Values estimated by a neural network for possibly hypothetical materials (not simulated directly):

Within ML-DFT (r2SCAN), orthorhombic Sr-La-Ni compound SrLa₃Ni (Cmmm, No. 65) is found to have a plasma frequency of 2.14 eV.
Within ML-DFT (r2SCAN), orthorhombic Mg-Rh-In compound Mg₂Rh₂In (Immm, No. 71) is found to have a plasma frequency of 5.14 eV.
Within ML-DFT (r2SCAN), tetragonal Ni-In-Sn compound Ni₉In₂Sn (P4/mmm, No. 123) is found to have a plasma frequency of 3.16 eV.
Fe2NiIr18Rh3 (P4/mmm) was studied in ML-DFT (r2SCAN), where its plasma frequency equals 4.62 eV.
orthorhombic Co-La-Al compound CoLaAl₆ (Amm2, No. 38) was studied in ML-DFT (r2SCAN), where its plasma frequency equals 3.21 eV.
orthorhombic zinc gallium copper phosphide (Zn₄GaCu₉P₂) (Immm, No. 71) was studied in ML-DFT (r2SCAN), where its plasma frequency equals 5.04 eV.
Within ML-DFT (r2SCAN), HfRu5Al4 (R3) is found to have a plasma frequency of 3.76 eV.
orthorhombic scandium manganese germanide (Sc₃Mn₂Ge₄) (Pnma, No. 62) was studied in ML-DFT (r2SCAN), where its plasma frequency equals 1.38 eV.